cubic TaN (100) contact to tetragonal CuAlSe2 (101) | ML-r2SCAN+rVV10 with HSE06 band edges (remark: this method failed a lab check) | Schottky barrier height for electrons 0.98 eV
C49 ZrSi2 (010) contact to monoclinic VS4 (010) | ML-r2SCAN+rVV10 with HSE06 band edges (remark: this method failed a lab check) | Schottky barrier height for electrons 0.94 eV
CsCl-type SmRh (111) contact to SiC (110) [F-43m] | ML-r2SCAN+rVV10 with HSE06 band edges (remark: this method failed a lab check; 4f levels left out) | Schottky barrier height for electrons 0.72 eV
fcc Pt (110) contact to orthorhombic CaZrO3 (001) | ML-r2SCAN+rVV10 with HSE06 band edges (remark: this method failed a lab check) | Schottky barrier height for electrons 2.79 eV
cubic RuAl (100) contact to cubic GaP (110) | ML-r2SCAN+rVV10 with HSE06 band edges (remark: this method failed a lab check) | Schottky barrier height for electrons 1.33 eV
orthorhombic PtGe (011) contact to tetragonal Ga2AsP (100) [zincblende (110)], coincidence cell 3 | ML-r2SCAN+rVV10 with HSE06 band edges (remark: this method failed a lab check) | Schottky barrier height for electrons 1.25 eV
orthorhombic IrGe (001) contact to orthorhombic Sc2Te3 (001) | ML-r2SCAN+rVV10 with HSE06 band edges (remark: this method failed a lab check) | Schottky barrier height for electrons 0.26 eV
Fm-3m Au(110) on R-3c LaAlO3(11-20) | ML-r2SCAN+rVV10 with HSE06 band edges (remark: this method failed a lab check) | Schottky barrier height for electrons 2.24 eV
cubic SrHg (110) contact to orthorhombic SrSi6N8 (100) | ML-r2SCAN+rVV10 with HSE06 band edges (remark: this method failed a lab check) | Schottky barrier height for electrons 1.85 eV
cubic TaN (100) contact to X1-La2SiO5 (010), coincidence cell 4 | ML-r2SCAN+rVV10 with HSE06 band edges (remark: this method failed a lab check) | Schottky barrier height for electrons 1.56 eV
P63/mmc AlTi4N3(0001) on R-3m KYS2(10-14) | ML-r2SCAN+rVV10 with HSE06 band edges (remark: this method failed a lab check) | Schottky barrier height for electrons 0.20 eV
fcc Au (111) contact to emplectite BiCuS2 (001) | ML-r2SCAN+rVV10 with HSE06 band edges (remark: this method failed a lab check) | Schottky barrier height for electrons 0.06 eV
MAX-phase Ti2AlN (0001) contact to tetragonal Ba4As2O (110) | ML-r2SCAN+rVV10 with HSE06 band edges (remark: this method failed a lab check) | Schottky barrier height for electrons 0.50 eV
P63/mmc La(0001) on Pnma YF3(010) | ML-r2SCAN+rVV10 with HSE06 band edges (remark: this method failed a lab check) | Schottky barrier height for electrons 2.41 eV
hexagonal Nb2GaC (0001) contact to orthorhombic Sr2Si (100), coincidence cell 2 | ML-r2SCAN+rVV10 with HSE06 band edges (remark: this method failed a lab check) | Schottky barrier height for electrons 0.04 eV
orthorhombic Co2Si (001) contact to sulvanite-type Cu3VSe4 (110) | ML-r2SCAN+rVV10 with HSE06 band edges (remark: this method failed a lab check) | Schottky barrier height for electrons 0.75 eV
P63/mmc Mo2GaC(0001) on P-6m2 InSe(0001) | ML-r2SCAN+rVV10 with HSE06 band edges (remark: this method failed a lab check) | Schottky barrier height for electrons 0.45 eV
monoclinic ZrTe3 (10-1) contact to zinc-blende AlSb (110) | ML-r2SCAN+rVV10 with HSE06 band edges (remark: this method failed a lab check) | Schottky barrier height for electrons 1.05 eV
tetragonal ZrH2 (101) contact to tetragonal Cu2HgSiTe4 (001) | ML-r2SCAN+rVV10 with HSE06 band edges (remark: this method failed a lab check) | Schottky barrier height for electrons 0.18 eV
B20 PdGa (111) contact to trigonal La2O3 (01-11) | ML-r2SCAN+rVV10 with HSE06 band edges (remark: this method failed a lab check) | Schottky barrier height for electrons 2.26 eV
tetragonal V3B2 (100) contact to rhombohedral AlF3 (11-20) | ML-r2SCAN+rVV10 with HSE06 band edges (remark: this method failed a lab check) | Schottky barrier height for electrons 2.92 eV
tetragonal Sr2Nb5O9 (001) contact to tetragonal La2O2Te (103) | ML-r2SCAN+rVV10 with HSE06 band edges (remark: this method failed a lab check) | Schottky barrier height for electrons 1.15 eV
P-421c Pd4S(110) on Fd-3m C(111) | ML-r2SCAN+rVV10 with HSE06 band edges (remark: this method failed a lab check) | Schottky barrier height for electrons 4.13 eV
Fm-3m Cu(110) on Pnma LaInO3(001) | ML-r2SCAN+rVV10 with HSE06 band edges (remark: this method failed a lab check) | Schottky barrier height for electrons 1.70 eV